# A fitted model's guesses for materials that may not exist

We ran ML-r²SCAN on GeNScTi [P6₃mc, no. 186] and found that its shear modulus is 99 GPa.
When Cs2CdSnSe4 [I-42m] is calculated with ML-HSE06, the predicted band gap is 2.76 eV.
We ran ML-r2SCAN+U on C₁₂H₁₃N₃O₄ [Cc, no. 9] (at 300 K) and found that its isotopically pure lattice thermal conductivity is 1.34 W/(m K).
We ran ML-r²SCAN on Fe₆Ga₆Ti [Immm, no. 71] and found that its plasma frequency is 2.94 eV.
When the Pt(100)/1L TiS₃ contact is calculated with ML-r2SCAN+rVV10, the unrelaxed work of separation is 2.16 J/m².
When Au₂ZnZr [Fm3̄m, no. 225] is calculated with ML-r²SCAN, the plasma frequency is 5.67 eV.
We ran ML-r²SCAN on OSi₂ [Ama2, no. 40] and found that its electronic permittivity by r2SCAN is 6.55.
When ErPdTl [P6̄2m, no. 189] is calculated with ML-r²SCAN, the bulk modulus is 96 GPa.
We ran ML-HSE06 on Ag2Tl2Se3S [C2] and found that its predicted band gap is 0.27 eV.
We ran ML-r²SCAN on a (001)-oriented surface of Ba₃H₂Hg₂O₅ [Immm, no. 71] (from the bulk band edges) and found that its ionization energy is 3.36 eV.
When AcB₄MnN₁₀Sr₆ [Cmc2₁, no. 36] is calculated with ML-r2SCAN and HSE06, the electronic permittivity is 4.65.
When a neutral N vacancy in CsMnN2 [Cmce] (N-rich) is calculated with ML-r²SCAN, the defect formation energy is 1.68 eV.
When CaCuSi₃Y [Fmmm, no. 69] is calculated with ML-r²SCAN, the phonon-limited resistivity at 300 K is 34.7 μΩ cm.
When Y3CuBaS7 [P63] is calculated with ML-r²SCAN, the electronic permittivity is 7.25.
When CoSb₂TiZn [Pmn2₁, no. 31] is calculated with ML-r2SCAN+rVV10, the energy of formation is -0.27 eV/atom.
When a (105)-oriented surface of B₂CaLi₄O₂Y [I4/mmm, no. 139] is calculated with ML-RPBE, the adsorption energy of N by RPBE is -1.18 eV.
We ran ML-HSE06 on H₁₂N₈NiO₆ [P3̄c1, no. 165] and found that its predicted band gap is 4.37 eV.
When PdY₅Zn₄ [P4/mmm, no. 123] is calculated with ML-r²SCAN, the bulk modulus is 70 GPa.
When Se on P's site in YP5 [P21/m] (in the growth that favours it most) is calculated with ML-r2SCAN with HSE06 band edges (remark: further charges may be stable), the formation energy with Fermi level in mid gap is 1.01 eV.
When crystalline NiZrN₂/a-HfO₂, interfacial oxygen 2 nm⁻² is calculated with ML-r²SCAN (remark: a learned potential made the glass; this method failed a lab check), the effective work function is 4.37 eV.
When non-crystalline Si₀.₅₄Lu₀.₂₁P₀.₁₇Al₀.₀₈O₁.₉₄ is calculated with ML-r2SCAN+rVV10 (remark: a learned potential made the glass), the Young's modulus is 69 GPa.
We ran ML-r2SCAN+U on Co₃Cu₂LaO₁₅Rh₄ [Pm3̄m, no. 221] and found that its bulk modulus is 212 GPa.
We ran ML-r2SCAN with HSE06 band edges on a vacant germanium site in GeMg₂P₄ [Pnma, no. 62] (in the growth that favours it most) (remark: further charges may be stable) and found that its formation energy with Fermi level in mid gap is 1.83 eV.
When Ba₇Nb₆O₂₁ [R3̄m, no. 166] is calculated with ML-r2SCAN+rVV10, the energy of formation is -3.25 eV/atom.